| compound | symmetry | theory | interband ε2 (1.5 eV) |
|---|---|---|---|
| Pb9Nb4Ti2Zr3Hf6 | Amm2 | ML-r2SCAN meta-GGA | 26.3 |
| Al7Cu2La2Ca | R-3m | ML-r2SCAN meta-GGA | 34.5 |
| BaCu3Al2 | Cmcm | ML-r2SCAN meta-GGA | 22.1 |
| AlIr5V4 | P4/mmm | ML-r2SCAN meta-GGA | 27.8 |
| La2Sc7Ti4Al6Ir4 | P4/mmm | ML-r2SCAN meta-GGA | 28.5 |
| Sn6GaAl2 | C2/c | ML-r2SCAN meta-GGA | 41.7 |
| BaNi4Mg | F-43m | ML-r2SCAN meta-GGA | 25.6 |
| AlCu6Hf12 | Im-3 | ML-r2SCAN meta-GGA | 29.7 |